Rough figures, taken from calculations and perturbed at random.

For the work of separation W_sep without relaxation for the Be3Sc/a-SiO2 interface (remark: a learned potential made the glass), the approximate r²SCAN value is about 2.80 J m⁻².
Applied to crystalline Zr3HfN4 on amorphous Al2O3 (remark: a learned potential made the glass), approximate r²SCAN gives the work of separation W_sep without relaxation as about 2.0 J m⁻².
Q: What is the approximate r²SCAN work of separation W_sep without relaxation for the Lu3Ni/a-SiO2 interface (remark: a learned potential made the glass)? A: 3.19 J m⁻².
Applied to crystalline TaZrN2 on amorphous Al2O3 with 7 O/nm² between them (remark: a learned potential made the glass), approximate r²SCAN gives the work of separation W_sep without relaxation as 4.27 J m⁻².
The work of separation W_sep without relaxation that approximate r²SCAN assigns to the crystalline MoWC2/a-Al2O3 interface, with 2 O/nm² at the interface (remark: a learned potential made the glass) is about 1.8 J m⁻².
In the case of the crystalline Zr3WN4/a-HfSiO4 interface, with 2 O/nm² at the interface (remark: a learned potential made the glass), the work of separation W_sep without relaxation from approximate r²SCAN is 2.80 J m⁻².
Going by approximate r2SCAN+rVV10, the ideal work of separation (unrelaxed) for 1L-SnS supported on Cu3Au(111) should be 1.56 J m⁻².
The work of separation W_sep without relaxation for the crystalline Zr/a-ZrO2 interface, with 4.5 O/nm² at the interface (remark: a learned potential made the glass), according to approximate r²SCAN, is about 3.6 J m⁻².
Estimated work of separation W_sep without relaxation for the crystalline MoTiN2/a-ZrO2 interface, with 7 O/nm² at the interface (remark: a learned potential made the glass) (approximate r²SCAN): 3.85 J m⁻².
The approximate r2SCAN+rVV10 number for the ideal work of separation (unrelaxed) of 1L-PdSe2 supported on IrO2(110) is about 1.61 J m⁻².
The short answer is that the approximate r²SCAN work of separation W_sep without relaxation for the largely disordered Sr/a-Al2O3 interface, with 4.5 O/nm² at the interface (remark: a learned potential made the glass) is about 2.1 J m⁻².
Applied to 1L-MoS2 supported on VTe2, approximate r2SCAN+rVV10 gives the ideal work of separation (unrelaxed) as about 0.89 J m⁻².
